ML-HSE06 predicts that Na5CoO2Te (space group P4/mmm, #123) has a birefringence of 0.07.
ML-r2SCAN+U and HSE06 gives Ca14ZnNiO16 (space group Pmmm, #47) a strongest infrared line of 268 cm-1.